Surrogate-model predictions for possibly hypothetical materials (not calculations).

We ran ML-r2SCAN meta-GGA on K$_2$HfBr$_4$Cl$_2$ (C2/m) and found that its r2SCAN gap without the coupling is 3.60 eV.

When WO(As$_2$O$_7$) (C2/m) (T = 300 K) is calculated with ML-r²SCAN+rVV10, the lattice thermal conductivity (c) is 4.5 W/(m K).

When Sr3Pt2Al (Cmmm) is calculated with ML-r2SCAN meta-GGA, the interband ε2 (3 eV) is 7.29.

When Ce$_2$Si$_7$ (Cmmm) is calculated with ML-r2SCAN meta-GGA, the interband ε2 (5 eV) is 9.5.